Estimates, from a fitted model

Table. ML-estimated E_g [electronvolts].
Al4Cu2Se7: 2.73
Mo0.1Bi0.9OF: 3.27
InRbTe2: 1.88
CuCSNI0.0384Cl0.0016: 3.85
Ho2Se5Zr: 0.87
CsHgSe3Yb: 1.82
phosphorus pentasulfide: 3.08
orthorhombic Mg2P0.97V0.03N3 (Cmc21): 4.57
CuAl0.3Ga0.7Te2: 1.46
RbTb0.9Dy0.1Se2: 2.92
CdPTe3: 1.48
Zn1.72Co1.28O4: 1.45
Ga5.544Cu0.881Te0.1515Se7.4235: 1.88
AlMoNdO6: 3.43
In0.5Ga0.8As0.2P0.5: 0.88
Na2GdGaSi4O12: 6.37